ML-r2SCAN+rVV10 predicts that bilayer CrCuP2S6 (remark: this method failed a lab check) has a work of adhesion (Wad) of 0.268 J/m2. ML-r2SCAN+rVV10 gives bilayer Nb2CuSe4 (remark: this method failed a lab check) a work of adhesion (Wad) of 0.402 J/m2. ML-r2SCAN+rVV10 predicts that 2L-TaS2Br2 (SG 12) (remark: this method failed a lab check) has a work of adhesion (Wad) of 0.224 J/m2. ML-r2SCAN+rVV10 predicts that bilayer LuAgP2S6 (remark: this method failed a lab check) has a work of adhesion (Wad) of 0.244 J/m2. ML-r2SCAN+rVV10 gives bilayer InI3 (remark: this method failed a lab check) a work of adhesion (Wad) of 0.185 J/m2. ML-r2SCAN+rVV10 gives bilayer NbTe2I2 (remark: this method failed a lab check) a work of adhesion (Wad) of 0.238 J/m2. ML-r2SCAN+rVV10 predicts that bilayer Cu3Se2O6Br2 (remark: this method failed a lab check) has a work of adhesion (Wad) of 0.257 J/m2. ML-r2SCAN+rVV10 gives bilayer PbAs2Se4 (remark: this method failed a lab check) a work of adhesion (Wad) of 0.323 J/m2. ML-r2SCAN+rVV10 predicts that bilayer SiZrSe4 (remark: this method failed a lab check) has a work of adhesion (Wad) of 0.285 J/m2. ML-r2SCAN+rVV10 predicts that bilayer YSiTe3 (remark: this method failed a lab check) has a work of adhesion (Wad) of 0.251 J/m2. ML-r2SCAN+rVV10 gives bilayer TaPd2Te3 (remark: this method failed a lab check) a work of adhesion (Wad) of 0.367 J/m2. ML-r2SCAN+rVV10 gives bilayer SnBi2O4 (remark: this method failed a lab check) a work of adhesion (Wad) of 0.391 J/m2. ML-r2SCAN+rVV10 predicts that bilayer CrAgAs2S6 (remark: this method failed a lab check) has a work of adhesion (Wad) of 0.281 J/m2. ML-r2SCAN+rVV10 gives bilayer NaW2O2Br6 (remark: this method failed a lab check) a work of adhesion (Wad) of 0.242 J/m2. ML-r2SCAN+rVV10 predicts that bilayer CaAsSe3 (remark: this method failed a lab check) has a work of adhesion (Wad) of 0.248 J/m2. ML-r2SCAN+rVV10 predicts that bilayer PSnTe (remark: this method failed a lab check) has a work of adhesion (Wad) of 0.334 J/m2. ML-r2SCAN+rVV10 predicts that bilayer SnTe2 (remark: this method failed a lab check) has a work of adhesion (Wad) of 0.323 J/m2. ML-r2SCAN+rVV10 gives bilayer LuGeS (remark: this method failed a lab check) a work of adhesion (Wad) of 0.391 J/m2. ML-r2SCAN+rVV10 gives bilayer Y5P2Se4 (remark: this method failed a lab check) a work of adhesion (Wad) of 0.320 J/m2. ML-r2SCAN+rVV10 gives bilayer Fe(OH)2 (remark: this method failed a lab check) a work of adhesion (Wad) of 0.590 J/m2. ML-r2SCAN+rVV10 predicts that bilayer InGeTe3 (remark: this method failed a lab check) has a work of adhesion (Wad) of 0.264 J/m2. ML-r2SCAN+rVV10 gives bilayer Mn(OH)2 (remark: this method failed a lab check) a work of adhesion (Wad) of 0.568 J/m2. ML-r2SCAN+rVV10 gives bilayer TaMn2Se3 (remark: this method failed a lab check) a work of adhesion (Wad) of 0.331 J/m2. ML-r2SCAN+rVV10 predicts that bilayer CrSBr (remark: this method failed a lab check) has a work of adhesion (Wad) of 0.239 J/m2. ML-r2SCAN+rVV10 gives bilayer NaTaCl6 (remark: this method failed a lab check) a work of adhesion (Wad) of 0.217 J/m2. ML-r2SCAN+rVV10 gives bilayer GeI2 (remark: this method failed a lab check) a work of adhesion (Wad) of 0.202 J/m2. ML-r2SCAN+rVV10 predicts that bilayer PdSeO3 (remark: this method failed a lab check) has a work of adhesion (Wad) of 0.408 J/m2. ML-r2SCAN+rVV10 predicts that bilayer Pb2Bi2S5 (remark: this method failed a lab check) has a work of adhesion (Wad) of 0.286 J/m2. ML-r2SCAN+rVV10 gives bilayer AcTe2S (remark: this method failed a lab check) a work of adhesion (Wad) of 0.367 J/m2. ML-r2SCAN+rVV10 predicts that bilayer VZrS (remark: this method failed a lab check) has a work of adhesion (Wad) of 0.456 J/m2. ML-r2SCAN+rVV10 predicts that bilayer HfTiTe4 (remark: this method failed a lab check) has a work of adhesion (Wad) of 0.338 J/m2. ML-r2SCAN+rVV10 predicts that bilayer BaSbSe3 (remark: this method failed a lab check) has a work of adhesion (Wad) of 0.341 J/m2.